Approximate values from a learned model for known or invented materials (not first-principles results):

glassy As54Se46 (at.%) / ML-r2SCAN+D3 (remark: a learned potential made the glass) / formation energy: 0.02 eV/atom
amorphous As20Sb7S54Se19 / ML-r2SCAN+D3 (remark: a learned potential made the glass) / formation energy: -0.02 eV/atom
glassy La2O3–Sc2O3–Ga2O3 (56 mol% La2O3, 28 mol% Sc2O3, 16 mol% Ga2O3) / ML-r²SCAN (remark: a learned potential made the glass) / formation energy: -3.29 eV/atom
amorphous Sb13As10Se44S33 / ML-r2SCAN+D3 (remark: a learned potential made the glass) / formation energy: -0.01 eV/atom
glassy Si0.57Al0.26Y0.17O1.34N0.29 / ML-r²SCAN (remark: a learned potential made the glass) / formation energy: -2.73 eV/atom
glassy (SiO2)0.761(Sc2O3)0.136(MgO)0.102 / ML-r²SCAN (remark: a learned potential made the glass) / formation energy: -3.08 eV/atom
glassy As51Se9S40 (at.%) / ML-r2SCAN+D3 (remark: a learned potential made the glass) / formation energy: -0.02 eV/atom
glassy Ge12As30Te22Se36 (at.%) / ML-r2SCAN+D3 (remark: a learned potential made the glass) / formation energy: -0.01 eV/atom
glassy Ge0.92Sc0.08O1.26N0.47 / ML-r²SCAN (remark: a learned potential made the glass) / formation energy: -1.72 eV/atom
amorphous Se81Y19 oxide / ML-r²SCAN (remark: a learned potential made the glass) / formation energy: -1.84 eV/atom
glassy Ge19Si20Se61 (at.%) / ML-r2SCAN+D3 (remark: a learned potential made the glass) / formation energy: -0.29 eV/atom
glassy (SiO2)0.684(Ta2O5)0.191(Al2O3)0.125 / ML-r²SCAN (remark: a learned potential made the glass) / formation energy: -2.95 eV/atom
glassy (Ta2O5)0.274(SiO2)0.433(MgO)0.293 / ML-r²SCAN (remark: a learned potential made the glass) / formation energy: -2.95 eV/atom
glassy Ga8Sb11S81 (at.%) / ML-r2SCAN+D3 (remark: a learned potential made the glass) / formation energy: -0.10 eV/atom
amorphous Si20Ge8Te10S51Se11 / ML-r2SCAN+D3 (remark: a learned potential made the glass) / formation energy: -0.41 eV/atom
glassy (La2O3)0.411(Al2O3)0.214(Sc2O3)0.161(TiO2)0.214 / ML-r²SCAN (remark: a learned potential made the glass) / formation energy: -3.44 eV/atom
glassy SiO2–TiO2 (55 mol% SiO2, 45 mol% TiO2) / ML-r²SCAN (remark: a learned potential made the glass) / formation energy: -2.94 eV/atom
amorphous Si33As13Ga15S39 / ML-r2SCAN+D3 (remark: a learned potential made the glass) / formation energy: -0.36 eV/atom
glassy (SiO2)0.437(Al2O3)0.212(La2O3)0.113(MgO)0.238 / ML-r²SCAN (remark: a learned potential made the glass) / formation energy: -3.15 eV/atom
glassy Ge16Sb16Te41Se27 (at.%) / ML-r2SCAN+D3 (remark: a learned potential made the glass) / formation energy: -0.05 eV/atom
glassy Si13As35Te45Se7 (at.%) / ML-r2SCAN+D3 (remark: a learned potential made the glass) / formation energy: 0.05 eV/atom
glassy SiO2–BaO (95 mol% SiO2, 5 mol% BaO) / ML-r²SCAN (remark: a learned potential made the glass) / formation energy: -2.94 eV/atom
glassy (SiO2)0.78(Y2O3)0.165(Ta2O5)0.055 / ML-r²SCAN (remark: a learned potential made the glass) / formation energy: -3.14 eV/atom
amorphous As23Sb10Se67 / ML-r2SCAN+D3 (remark: a learned potential made the glass) / formation energy: -0.03 eV/atom
glassy (SiO2)0.602(MgO)0.323(Sc2O3)0.075 / ML-r²SCAN (remark: a learned potential made the glass) / formation energy: -3.03 eV/atom
glassy (Al2O3)0.45(Ta2O5)0.32(Ga2O3)0.23 / ML-r²SCAN (remark: a learned potential made the glass) / formation energy: -2.88 eV/atom
glassy In35Ge22Se20S23 (at.%) / ML-r2SCAN+D3 (remark: a learned potential made the glass) / formation energy: -0.38 eV/atom
amorphous Mg60Si40 oxynitride with 10% N / ML-r²SCAN (remark: a learned potential made the glass) / formation energy: -2.72 eV/atom
amorphous Ga20Ge26Si13Te41 / ML-r2SCAN+D3 (remark: a learned potential made the glass) / formation energy: -0.06 eV/atom
glassy (Y2O3)0.518(Ta2O5)0.237(SiO2)0.246 / ML-r²SCAN (remark: a learned potential made the glass) / formation energy: -3.42 eV/atom
glassy Ga9Ge27As15Se49 (at.%) / ML-r2SCAN+D3 (remark: a learned potential made the glass) / formation energy: -0.19 eV/atom
glassy Ge23As23Sb32S22 (at.%) / ML-r2SCAN+D3 (remark: a learned potential made the glass) / formation energy: -0.01 eV/atom